{"formula": "Nb2YC", "sg": "No. 194", "xc": "ML-r2SCAN+rVV10", "average volume per atom [Å³/atom]": 17.9}
{"formula": "Ba6C2P", "sg": "No. 71", "xc": "ML-r2SCAN", "resistivity scaling figure of merit ρλ for the best axis [×10⁻¹⁶ Ω m²]": 54.2}
{"formula": "Sm2NiPtO6", "sg": "No. 166", "xc": "ML-r2SCAN+U shifted to the HSE06 gap", "remark": "4f levels left out", "estimated absorption edge offset above E_g [eV]": 0.265}
{"formula": "Ti2TaS6", "sg": "C222", "xc": "ML-r2SCAN", "luminous transmittance T_lum for a 10 nm thin film [%]": 44.4}
{"formula": "Ni6AsGe", "sg": "No. 225", "xc": "ML-r2SCAN", "ε′(633 nm)": -12.8}
{"formula": "LiCu2SbSe4", "sg": "No. 121", "case": "for T = 300 K", "xc": "ML-r2SCAN", "κ_L at 100 nm grain size [W/m·K]": 1.97}
{"formula": "RbHo3Te5", "sg": "No. 62", "xc": "ML-r2SCAN+rVV10", "m_h* along c [mₑ]": 1.95}
{"formula": "CaSc7In2Pt2Au", "sg": "P42/mnm", "xc": "ML-r2SCAN", "resistivity scaling figure of merit ρλ for the best axis [×10⁻¹⁶ Ω m²]": 26.1}
{"formula": "C6H15N3OP2", "sg": "No. 147", "xc": "ML-r2SCAN+rVV10", "estimated volume deformation potential of the band gap a_V [eV]": -0.21}
{"formula": "Y2Zn(SO4)2(TeO3)2", "sg": "No. 4", "case": "for T = 300 K", "xc": "ML-r2SCAN", "Γ_4ph as a percentage of Γ_total for heat-carrying phonons": 28.9}
{"formula": "Hf2Ru12Ge7", "sg": "No. 20", "xc": "ML-r2SCAN", "small-sphere absorption in water over the 400–700 nm range [μm²/μm³]": 11.0}
{"formula": "Ti4Nb3", "sg": "No. 11", "xc": "ML-r2SCAN", "stiffness matrix element C13 [GPa]": 100}